Machine-learning estimates, not calculations

Nb₃S₄(101̄0) grown on V₅Si₃(101); estimated r2SCAN+rVV10; work of separation 2.6 J/m²
hexagonal C(0001) grown on V₂C(111); estimated r2SCAN+rVV10; work of separation 1.5 J/m²
LuRh₂(111) grown on YCo₅(112̄1); estimated r2SCAN+rVV10; work of separation 3.8 J/m²
R-3m Sb2Te3(0001) on Fddd Sc2S3(001); estimated r2SCAN+rVV10; work of separation 0.4 J/m²
NbP(101) grown on HfH₂(101); estimated r2SCAN+rVV10; work of separation 2.8 J/m²
Hf₂N₂S(0001) grown on CaTe(100); estimated r2SCAN+rVV10; work of separation 0.5 J/m²
P6/mmm LaGa2(0001) on R-3m HgIn(01-12); estimated r2SCAN+rVV10; work of separation 2.1 J/m²
Pnma Cr3C2(100) on Im-3m Li(100); estimated r2SCAN+rVV10; work of separation 2.4 J/m²
LaZn(100) grown on cubic ZrO₂(110); estimated r2SCAN+rVV10 (remark: this method failed a lab check: work of separation); work of separation 1.7 J/m²
Hf₃Al₃C₅(0001) grown on CaCO₃(101̄1); estimated r2SCAN+rVV10 (remark: this method failed a lab check: work of separation); work of separation 1.1 J/m²
SnWO₄(010) grown on LiF(100); estimated r2SCAN+rVV10; work of separation 0.2 J/m²
P-4m2 InGaAs2(001) [zincblende (100)] on Fd-3m C(100); estimated r2SCAN+rVV10; work of separation 2.8 J/m²
Ag₂F(101̄0) grown on Ge(110); estimated r2SCAN+rVV10 (remark: this method failed a lab check: work of separation); work of separation 1.8 J/m²
Pm-3m ThRh3(100) on Fm-3m ScN(100); estimated r2SCAN+rVV10 (remark: this method failed a lab check: work of separation); work of separation 2.6 J/m²
I-4 Zr3Te(100) on P42/ncm AuBr(001); estimated r2SCAN+rVV10 (remark: this method failed a lab check: work of separation); work of separation 2.2 J/m²
YB₁₂(110) grown on La₂Hf₂O₇(110); estimated r2SCAN+rVV10 (remark: this method failed a lab check: work of separation); work of separation 1.6 J/m²